Estimates, from a fitted model

# ML-estimated highest phonon frequency [cm⁻¹]
TiCoO, 496
CsInO2, 584
Hg2CoWO6, 811
AgP4ClO6, 1142
AgCl5Pb2, 214
CuSc7Mo12 [R-3, rhombohedral], 348
Nb0.08Hf0.92OCl0.7, 691
Nb2Fe4S9 [P-3c1, trigonal], 426
Ag3LiWO5, 838
Cd0.91Cu0.09S, 312
Hf3SiI4Br12, 432
Al3ReO8 [P2_1/c, monoclinic], 935
Nb6PbO11 [P6_3/mmc, hexagonal], 748
BiAl3(BS3)4, 971
K3Y2Cl9 [R-3c, rhombohedral], 293
F2, 1108